Rough figures, taken from calculations and perturbed at random

## rutile GeO2, vacant O site next to a V_O vacancy
approximate HSE06 results
remark: v_O–v_O(+4) may not be converged
energy of the +4/+2 transition below the conduction band bottom: 2.79 eV

## wurtzite GaN, Mg on the Ga site beside Li substituting for Ga
approximate HSE06 results
remark: the host may rearrange around Li_Ga–Mg_Ga(0)
ε(0/-1) measured down from the conduction band edge: 2.1 eV